Task: estimate the ML model of a dielectric-dependent hybrid + spin-orbit coupling result for the β-(In0.125Ga0.875)2O3–β-Al0.25In0.25Ga1.5O3 heterointerface on β-Al1.25Ga0.75O3(010) (remark: this method failed a lab check).
Answer: valence band offset of the first layer with respect to the second layer -0.03 eV

Task: estimate the ML-r2SCAN with HSE06 band edges result for 3C-SiC(110) covered by Sr5Si3 (remark: this method failed a lab check).
Answer: Schottky barrier height for electrons 0.61 eV

Task: estimate the ML-r2SCAN+rVV10 result for monolayer MoSe2 on RuO2(110).
Answer: rigid work of separation 0.42 J/m^2

Task: estimate the ML-r2SCAN+rVV10 with HSE06 band edges result for the Bi(0001)/1L antimonene junction (remark: this method failed a lab check).
Answer: Schottky barrier height for electrons 0.56 eV

Task: estimate the ML-r2SCAN0 result for Al15RhY16O48 in P-1, no. 2.
Answer: E_form -3.62 eV/atom

Task: estimate the ML-HSE06 + spin-orbit coupling result for the AlGaAs (Al content 81.25%)–SiGe (Ge content 28.125%) heterointerface on Ge(110) (remark: this method failed a lab check).
Answer: valence band offset of the first layer with respect to the second layer -0.58 eV

Task: estimate the ML-DFT-r2SCAN result for Ho4Nd2TeO11 in P2_1/c, no. 14.
Answer: E_form -3.36 eV/atom

Task: estimate the ML-DFT-r2SCAN result for Rb2NaBAs2 in Ibam.
Answer: isotope-pure κ_ph at T = 300 K, averaged over directions (BTE, r2SCAN) 1.19 W m⁻¹ K⁻¹

Task: estimate the ML-DD-RSH-CAM result for a vacancy on the Se sublattice (V_Se) in ZnSr2Si2Se7 in C2/c, no. 15 (remark: further charges may be stable).
Answer: ε(0/+) − E_v 1.35 eV

Q: What does an ML model of a dielectric-dependent hybrid + spin-orbit coupling give for the NaSbO3–KNb0.5Sb0.5O3 heterointerface on LSAT(001) (remark: this method failed a lab check)?
A: The conduction band offset of the second layer with respect to the first layer is 1.73 eV.

Q: What does ML-DFT-r2SCAN give for Pd9Mo4Co3V8 in I4/mmm, no. 139?
A: The estimated VBM–CBM gap is 0.00 eV.

Q: What does ML-DFT-r2SCAN give for AuPb4PdYLa4 in P4/mmm, no. 123?
A: The estimated VBM–CBM gap is 0.00 eV.

Task: estimate the ML-DFT-r2SCAN result for Hf7Cu4S16 in R-3m, no. 166 (remark: without LO-TO splitting).
Answer: ω_max(Γ) 383 cm-1

Q: What does ML-r2SCAN+rVV10 give for an orthorhombic BaSiO3(001)/defect chalcopyrite ZnAl2Se4(100) stack (remark: this method failed a lab check)?
A: The work of separation (WoS) is 0.21 J/m^2.

Q: What does ML-DFT-r2SCAN give for a neutral vacancy on the Bi sublattice (V_Bi) in Rh2Bi24Ag in Cm, no. 8 (μ_Bi at the Bi-rich limit)?
A: The defect formation energy is 0.35 eV.

Q: What does ML-DFT-r2SCAN give for GaSrBa5As5 in R3c, no. 161?
A: The incompressibility is 35.5 GPa.